Machine-learning estimates, not calculations

zinc-blende GaSb [F-43m], Cl on Sb's site next to Lu on Ga's site; surrogate hybrid DFT (HSE06); complex binding energy ((Cl_Sb-Lu_Ga)[2+] from Cl_Sb[2+] + Lu_Ga[0], positive if bound) 0.54 eV
monoclinic HfO2 [P21/c], B on Hf's site next to Ta on Hf's site; surrogate hybrid DFT (HSE06); complex binding energy (E_F at the CBM, positive if bound) 0.02 eV
gallium(III) arsenide, pair made of iodine at the arsenic position and cobalt at an interstitial site (I_As–Coᵢ); ML-predicted hybrid DFT (HSE06); complex binding energy (neutral pair from neutral constituents, positive if bound) 0.16 eV
alpha-quartz silicon dioxide, pair made of gallium at the silicon position and scandium at the silicon position (Ga_Si–Sc_Si); surrogate hybrid DFT (HSE06); complex binding energy ((Ga_Si-Sc_Si)[2-] from Ga_Si[-] + Sc_Si[-], positive if bound) -1.21 eV
ZrSiO4 [I41/amd], Mg on Si's site next to Sb on Zr's site; estimated hybrid DFT (HSE06); complex binding energy ((Mg_Si-Sb_Zr)[2+] from Mg_Si[+] + Sb_Zr[+], positive if bound) 0.26 eV
anatase TiO2, K on Ti's site next to Te on O's site; surrogate hybrid DFT (HSE06); complex binding energy ((K_Ti-Te_O)[3+] from K_Ti[-] + Te_O[4+], positive if bound) 2.81 eV
InGaZnO4 [P2/m], Nb on Ga's site next to interstitial O, an ordered alloy; estimated hybrid DFT (HSE06); complex binding energy (E_F at midgap, positive if bound) 0.2 eV
cassiterite (stannic oxide), pair made of carbon at the oxygen position and hydrogen at an interstitial site (C_O–Hᵢ); surrogate hybrid DFT (HSE06); complex binding energy (neutral pair from neutral constituents, positive if bound) 1.89 eV
4H-silicon carbide, pair made of a carbon antisite on the silicon site and copper at an interstitial site (C_Si–Cuᵢ); estimated hybrid DFT (HSE06); complex binding energy (neutral pair from neutral constituents, positive if bound) 1.55 eV
gallium(III) nitride, pair made of a vacant nitrogen site and potassium at an interstitial site (Va_N–Kᵢ); ML-estimated hybrid DFT (HSE06); complex binding energy ((Va_N-Kᵢ)[2+] from Va_N[+] + Kᵢ[+], positive if bound) -0.05 eV
2H-tungsten disulphide, pair made of carbon at the sulfur position and zirconium at the tungsten position (C_S–Zr_W); ML-predicted hybrid DFT (HSE06); complex binding energy (E_F at midgap, positive if bound) -0.07 eV
alpha-aluminium oxide, pair made of magnesium at the aluminum position and fluorine at an interstitial site (Mg_Al–Fᵢ); ML-estimated hybrid DFT (HSE06); complex binding energy (neutral pair from neutral constituents, positive if bound) 1.11 eV
HZO [Pc, monoclinic], pair made of lutetium at the hafnium position and a vacant zirconium site (Lu_Hf–Va_Zr), ordered alloy; ML-predicted hybrid DFT (HSE06); complex binding energy ((Lu_Hf-Va_Zr)[0] from Lu_Hf[0] + Va_Zr[0], positive if bound) 0.88 eV
carbon [Fd3̄m, cubic], pair made of silicon at a substitutional site and iron at an interstitial site (Si_C–Feᵢ); surrogate hybrid DFT (HSE06); complex binding energy (neutral pair from neutral constituents, positive if bound) 0.38 eV
CuAu-I ordered InGaAs2 [P-4m2], Sb on Ga's site next to interstitial C, an ordered alloy; ML-predicted hybrid DFT (HSE06); complex binding energy (E_F at the CBM, positive if bound) 0.28 eV
β-silicon nitride, pair made of carbon at the silicon position and antimony at the silicon position (C_Si–Sb_Si); ML-estimated hybrid DFT (HSE06); complex binding energy (E_F at the CBM, positive if bound) -0.62 eV
zinc(II) oxide, pair made of carbon at the zinc position and an oxygen antisite on the zinc site (C_Zn–O_Zn); ML-estimated hybrid DFT (HSE06); complex binding energy ((C_Zn-O_Zn)[+] from C_Zn[2+] + O_Zn[-], positive if bound) 2.49 eV
beta-gallia, pair made of iron at the gallium position and potassium at the gallium position (Fe_Ga–K_Ga); estimated hybrid DFT (HSE06); complex binding energy ((Fe_Ga-K_Ga)[0] from Fe_Ga[0] + K_Ga[0], positive if bound) 0.43 eV
hexagonal lanthanum(III) oxide [P3̄m1, trigonal], pair made of zinc at the lanthanum position and fluorine at an interstitial site (Zn_La–Fᵢ); ML-predicted hybrid DFT (HSE06); complex binding energy (neutral pair from neutral constituents, positive if bound) 0.86 eV
baddeleyite (zirconium oxide), pair made of arsenic at the oxygen position and nitrogen at an interstitial site (As_O–Nᵢ); surrogate hybrid DFT (HSE06); complex binding energy (Fermi level at the host's own trapped hole's level, positive if bound) -2.52 eV
silicon, pair made of iron at an interstitial site and vanadium at an interstitial site; estimated hybrid DFT (HSE06); complex binding energy ((Feᵢ-vanadiumᵢ)[+] from Feᵢ[0] + vanadiumᵢ[+], positive if bound) 0.66 eV
alpha-quartz germanium oxide, pair made of iron at the germanium position and lithium at the germanium position (Fe_Ge–Li_Ge); ML-estimated hybrid DFT (HSE06); complex binding energy (Fermi level at the host's own trapped hole's level, positive if bound) 0.75 eV
zinc-blende SiGe, pair made of aluminum at the germanium position and phosphorus at the germanium position (Al_Ge–P_Ge), ordered alloy; ML-estimated hybrid DFT (HSE06); complex binding energy ((Al_Ge-P_Ge)[0] from Al_Ge[-] + P_Ge[+], positive if bound) 0.36 eV
aluminum nitride, pair made of scandium at the aluminum position and zirconium at the aluminum position (Sc_Al–Zr_Al); ML-hybrid DFT (HSE06); complex binding energy (neutral pair from neutral constituents, positive if bound) 0.35 eV
ZnTe [F-43m], As on Te's site next to Ge on Zn's site; estimated hybrid DFT (HSE06); complex binding energy (E_F at the CBM, positive if bound) 0.32 eV
magnesia, pair made of silver at the magnesium position and carbon at an interstitial site (Ag_Mg–Cᵢ); ML-hybrid DFT (HSE06); complex binding energy (E_F at midgap, positive if bound) 1.12 eV
hafnon (hafnium orthosilicate), pair made of nitrogen at the oxygen position and potassium at an interstitial site (N_O–Kᵢ); estimated hybrid DFT (HSE06); complex binding energy (E_F at the CBM, positive if bound) -0.25 eV
α-stannous oxide, pair made of bromine at the oxygen position and lanthanum at the tin position (Br_O–La_Sn); ML-predicted hybrid DFT (HSE06); complex binding energy ((Br_O-La_Sn)[2+] from Br_O[+] + La_Sn[+], positive if bound) -0.11 eV
molybdenite (molybdenum(IV) sulfide) [P6₃/mmc, hexagonal], pair made of hydrogen at an interstitial site and lithium at an interstitial site (Hᵢ–Liᵢ); ML-estimated hybrid DFT (HSE06); complex binding energy (neutral pair from neutral constituents, positive if bound) 1.17 eV
sinoite (disilicon dinitride oxide), pair made of tin at the silicon position and fluorine at an interstitial site (Sn_Si–Fᵢ); estimated hybrid DFT (HSE06); complex binding energy ((Sn_Si-Fᵢ)[-] from Sn_Si[0] + Fᵢ[-], positive if bound) 0.72 eV